Source of all values: a machine-learned model estimating the named method's output, not calculations or measurements. Some random noise has been added.

The interface segregation energy (lowest-energy interface site minus semiconductor bulk site) for the Yb3Si5/SiGe(001) interface with the Ni interstitial (remark: an idealized interface), according to surrogate r2SCAN, is -1.0 eV.
For a vacancy left by a missing Ge atom and the Hf-on-Ge substitution side by side in SiGe, ordered as zinc blende (the real alloy is random), the pairing energy (isolated neutral defects minus neutral pair, positive if bound) at the surrogate HSE06 level of theory is about 2.7 eV.
With the surrogate r2SCAN+rVV10 functional, the work of separation (relaxed, with the impurity staying on whichever surface gives the lower energy) for a layer of Al(111) on a substrate of MoSi2(001) (molybdenum disilicide structure) with S at an areal density of 9.8 nm^-2 sandwiched between them (remark: this method has passed no lab check, and failed one on pairs that react) works out to about 1.1 J/m².
We report the surrogate HSE06 pair binding energy (neutral charge states, negative if unbound) for Na on the Si sublattice and the H_Ge substitutional defect on neighbouring sites in SiGe as about 3.0 eV.
The surrogate r2SCAN functional places the solute segregation energy (energy with the dopant at its preferred interface site less that with it in the semiconductor) for amorphous Ta0.7Ga0.3O2.2 on Si(001) with a single Hf interstitial at the interface (remark: an idealized interface; a learned potential made the glass) at -0.4 eV.
The surrogate r2SCAN data give the segregation energy (energy change on moving the dopant from inside the semiconductor to its most stable interface site) for a substitutional B atom at the Zn/Si(001) interface (remark: an idealized interface) as -0.46 eV.
Q: What is the surrogate r2SCAN relaxed work of separation (cost per unit area of detaching the film, with the impurity on the more favourable face) for Be(0001) on aluminium diboride-type YB2(10-11) with C impurities at 1.3e15 cm⁻² where the two meet (remark: not checked against measurements)? A: about 1.9 J/m2.
Based on surrogate HSE06, the complex binding energy (sum of the two neutral formation energies minus that of the neutral pair) for interstitial Mo in the first coordination shell of W occupying one Al site in θ-Al2O3 is estimated at 2.8 eV.
Within surrogate HSE06, the pair binding strength (energy by which the neutral pair lies below its separate neutral constituents) for the Ru-on-Ti substitution and substitutional Bi on the O site in adjacent positions in the rutile TiO2 lattice comes to 2.0 eV.
Here the work of separation for CoAl(110) deposited over N at an areal density of 9.2 nm^-2 on tungsten carbide-type TaN(10-10) (remark: this method has passed no lab check, and failed one on pairs that react) is given by surrogate r2SCAN+rVV10 as about 1.5 J/m².
Density functional theory with surrogate HSE06 puts the interstitial trapping energy for one Na atom in an interstitial position held at a complex of one vacancy and three Ge on adjoining lattice sites in Si (remark: all defects neutral) at 2.3 eV.
Based on surrogate r2SCAN+rVV10, the interfacial work of separation for Ni(001) deposited over 4.0e14 O atoms per square centimetre on SrO-ended SrTiO3(001) (cubic perovskite structure) (remark: this method failed a lab check: a work of adhesion's change between two substrates) is estimated at 0.84 J/m².
When B substituting for Ge paired with vanadium at an interstitial site at nearest-neighbour distance in SiGe, ordered as zinc blende (the real alloy is random) is treated with surrogate HSE06, the neutral complex binding energy is 1.3 eV.
Applied to an interstitial Al atom located at the Ge(001)/PdSi boundary (remark: an idealized interface), surrogate r2SCAN gives the interfacial dopant segregation energy as -2.94 eV.
The value we adopt for the surrogate HSE06 pair binding energy (neutral charge states, negative if unbound) of the first-neighbour pair formed by the Hf_i defect and a single Si atom replacing W in bulk 2H-WS2 is 2.1 eV.
For the interfacial work of separation (both surfaces relaxed, impurity retained by the one that binds it more strongly) for Fe(110) deposited over Cl at a coverage of 2/3 ML on B-ended aluminium diboride-type TiB2(0001) (remark: this method has passed no lab check, and failed one on pairs that react), the surrogate r2SCAN+rVV10 value is about 0.59 J/m².
The surrogate r2SCAN+rVV10 value of the relaxed adhesion energy (work per area to split the interface, minimized over which surface keeps the impurity) for Mo(110)/La2SiO5(-101) (X1 oxyorthosilicate structure) with Cl at a coverage of 0.62 ML between film and substrate (remark: this method failed a lab check: a work of adhesion's change between two substrates) is 0.7 J/m2.
